Approximate values from a learned model for possibly hypothetical materials

Q: What does ML-DFT-r2SCAN give for a (100)-oriented CuMnP2 surface in I-42d, #122?
A: The E_surf is 0.8 J m-2.